# Values estimated by a neural network for materials that may not exist (not first-principles results)

| crystal | theory | remark | electron Schottky barrier [eV] |
|---|---|---|---|
| monoclinic TaSb2 (001)/tetragonal AlInP2 (100) [zincblende (110)] contact | ML-r2SCAN+rVV10 with HSE06 band edges | this method failed a lab check | 1.14 |
| W (111) (Im-3m)/rhombohedral Bi2Te3 (0001) contact | ML-r2SCAN+rVV10 with HSE06 band edges | this method failed a lab check | -0.65 |
| cubic CoSi (110)/cubic CuBr (110) contact | ML-r2SCAN+rVV10 with HSE06 band edges | this method failed a lab check | 1.29 |
| cubic PtSn2 (111)/cubic BaSnO3 (110) contact | ML-r2SCAN+rVV10 with HSE06 band edges | this method failed a lab check | -0.42 |
| Pm-3m TbHg(100) on Pm-3m KTaO3(110), fit 2 | ML-r2SCAN+rVV10 with HSE06 band edges | this method failed a lab check; 4f levels left out | -0.29 |
| tetragonal RuO2 (101)/orthorhombic YAlO3 (110) contact, lattice match 2 | ML-r2SCAN+rVV10 with HSE06 band edges | this method failed a lab check | 4.31 |
| hexagonal Nb3S4 (11-20)/SiC (110) (F-43m) contact | ML-r2SCAN+rVV10 with HSE06 band edges | this method failed a lab check | 0.52 |
| cubic ErMg (100)/rhombohedral CaCO3 (10-14) contact | ML-r2SCAN+rVV10 with HSE06 band edges | this method failed a lab check; 4f levels left out | 1.53 |
| trigonal SiTe2 (0001)/hexagonal AlN (11-20) contact, lattice match 4 | ML-r2SCAN+rVV10 with HSE06 band edges | this method failed a lab check | 3.86 |
| cubic V3Sn (110)/cubic SiC2N4 (100) contact | ML-r2SCAN+rVV10 with HSE06 band edges | this method failed a lab check | 2.65 |
| cubic Al (110)/tetragonal ZnSb2O6 (100) contact | ML-r2SCAN+rVV10 with HSE06 band edges | this method failed a lab check | -0.59 |
| hexagonal Mg (0001)/orthorhombic Sb2Se3 (101) contact | ML-r2SCAN+rVV10 with HSE06 band edges | this method failed a lab check | 0.29 |